| compound | space group | theory | lowest principal unscreened plasma frequency [eV] |
|---|---|---|---|
| Tc2TaSe6 | C2/m, #12 | ML-r2SCAN+rVV10 | 0.75 |